# Values estimated by a neural network for possibly hypothetical materials

ML-DFT-r2SCAN predicts that Sr6Ca4Ni9Ag4 (space group P-42m) has an ω_p of 2.37 eV.

ML-DFT-r2SCAN predicts that PtNi6Ag (space group P4/mmm) has an ω_p of 5.66 eV.

ML-DFT-r2SCAN predicts that AcCo3Ge7 (space group R-3c) has an ω_p of 1.89 eV.

ML-r²SCAN+U predicts that Ce6AmO12 (space group R-3) has an ω_p of 0.30 eV.

ML-DFT-r2SCAN predicts that Hf3Cu3O (space group Fd-3m) has an ω_p of 2.12 eV.

ML-DFT-r2SCAN gives Zr3Rh2PdMg2Al (space group Amm2) an ω_p of 3.15 eV.

ML-r²SCAN+rVV10 gives Tm5S7 (space group C2/m) an ω_p of 2.30 eV.

ML-DFT-r2SCAN predicts that Al3Ge (space group I4/mmm) has an ω_p of 9.91 eV.

ML-r²SCAN, from the Fermi surface gives Fe2Si (space group P-62m) an average plasma frequency of 3.38 eV.

ML-DFT-r2SCAN predicts that PdRuMoO6 (space group P1) has an ω_p of 0.78 eV.

ML-DFT-r2SCAN gives Y4Zn2Ga6Pd7Au (space group Pmm2) an ω_p of 4.30 eV.

ML-DFT-r2SCAN predicts that Hf6NiRu5 (space group Immm) has an ω_p of 3.52 eV.

ML-DFT-r2SCAN predicts that HfNi6Au5 (space group Cmmm) has an ω_p of 3.92 eV.

ML-DFT-r2SCAN predicts that MnGaNi2Sn2Pd9 (space group P-3m1) has an ω_p of 3.89 eV.

ML-DFT-r2SCAN gives Ni2CuAl (space group P-3m1) an ω_p of 5.67 eV.

ML-DFT-r2SCAN gives ScV14Zn9W4 (space group P-42m) an ω_p of 1.89 eV.